Predictions of a model fitted to DFT (not first-principles results)

GaF₂ in Cmce, at T = 300 K; ML-r²SCAN+rVV10; median lifetime (heat carriers) 1.2 ps
Zn₂CrO₆ in P1̄, at T = 300 K; ML-r²SCAN+rVV10; median lifetime (heat carriers) 4 ps
ordered Ba₀.₂Ca₀.₈S in I4/mmm, at T = 300 K; ML-r²SCAN+rVV10; median lifetime (heat carriers) 9 ps
Ba₃MgU₂O₉ in Imm2, at T = 300 K; ML-r²SCAN+U; median lifetime (heat carriers) 6 ps